Values estimated by a neural network for materials that may not exist (not calculations):

Task: estimate the ML-r2SCAN+U result for rhombohedral Zn2Mn(OH)6 (R-3, no. 148).
Answer: modulus of rigidity (G) 28.3 GPa

Task: estimate the ML-HSE06 + SOC result for Si0.78125Ge0.21875/Si0.4375Ge0.5625 on Ge(001) (remark: this method failed a lab check).
Answer: VBO (Si0.78125Ge0.21875 relative to Si0.4375Ge0.5625) -0.17 eV

Q: What does ML-r2SCAN, from the Fermi surface give for orthorhombic ScB2 (Cmcm, no. 63)?
A: The mean plasma frequency is 4.67 eV.

Q: What does ML-r²SCAN give for a hexagonal Ta7Rh24Zn9(0001) slab (P-6m2, no. 187)?
A: The surface energy σ is 1.80 J/m^2.

Q: What does ML-r2SCAN with HSE06 band edges give for ZnO(000-1) with a PdH overlayer (remark: this method failed a lab check)?
A: The n-SBH is 0.07 eV.

Q: What does ML-r²SCAN give for an orthorhombic Pt3GaSi5(011) slab (Pmn2_1, no. 31)?
A: The surface energy σ is 1.16 J/m^2.

Q: What does ML-r2SCAN+U and HSE06 give for tetragonal NdSmPdO4 (I4/mmm, no. 139)?
A: The electronic contribution to the dielectric constant is 5.16.

Q: What does ML-r²SCAN give for Mo6Pd5Ir (Immm)?
A: The plasma energy ħω_p is 5.52 eV.

Q: What does ML-r2SCAN+rVV10 give for amorphous tungsten aluminum silicon oxide (Al/(W+Al+Si) = 0.19, Si/(W+Al+Si) = 0.15) (remark: a learned potential made the glass)?
A: The modulus of elasticity is 40.9 GPa.

Task: estimate the ML-r2SCAN+rVV10 result for tetragonal C18H22Br4Hg2Se2 (I-4, no. 82).
Answer: electron effective mass m* 2.48 m_e

Q: What does ML-r²SCAN give for glassy Co77Mo7W2B14 (at.%) (remark: a learned potential made the glass; the modulus is about 15% above a fully relaxed glass's)?
A: The modulus of elasticity is 174 GPa.

Q: What does ML-r2SCAN+rVV10 give for orthorhombic InAl2AsP2 (Cmc2_1, no. 36)?
A: The hole effective mass is 0.65 m_e.